Approximate values from a learned model for known or invented materials (not first-principles results)

Task: estimate the ML-HSE06 result for CsCl₂ (Pnna, orthorhombic).
Answer: predicted E_g 3.8 eV